Machine-learning estimates, not calculations

α-quartz silica (P3$_{2}$21), Cd incorporated on the Si sublattice paired with Cu incorporated on the Si sublattice (CdSi–CuSi); ML-HSE06 hybrid DFT (remark: shallow levels aren't counted); transition level above valence band (-1/-2) 2.74 eV
beta-silicon nitride (P6$_{3}$/m), Li incorporated on the Si sublattice paired with a Si antisite on the N site (LiSi–SiN); estimated HSE06 hybrid DFT (remark: shallow levels aren't counted); transition level above valence band (+3/+2) 0.63 eV
monoclinic HfO2 (P21/c), Re on Hf's site next to interstitial Cu; estimated HSE06 hybrid DFT (remark: shallow levels aren't counted); transition level above valence band (0/-1) 4.73 eV
monoclinic zirconia (P2$_{1}$/c), Ti incorporated on the Zr sublattice paired with an interstitial Ni atom (Ti$_{Zr}$–Ni$_{i}$); ML-predicted HSE06 hybrid DFT (remark: shallow levels aren't counted); transition level above valence band (+2/+1) 2.24 eV
diamond cubic silicon, Si vacancy paired with an interstitial N atom (V$_{Si}$–N$_{i}$); ML-predicted HSE06 hybrid DFT (remark: shallow levels aren't counted); transition level above valence band (+1/0) 0.29 eV
C (Fd-3m), Be on C's site next to Be on C's site; ML-predicted HSE06 hybrid DFT (remark: shallow levels aren't counted); transition level above valence band (-2/-3) 4.95 eV
rutile SnO2 (P42/mnm), Mg on Sn's site next to Na on Sn's site; ML-predicted HSE06 hybrid DFT (remark: shallow levels aren't counted); transition level above valence band (+1/0) 0.48 eV
zinc-blende indium phosphide, N incorporated on the P sublattice paired with an interstitial vanadium atom; ML-predicted HSE06 hybrid DFT (remark: shallow levels aren't counted); transition level above valence band (+2/+1) 0.6 eV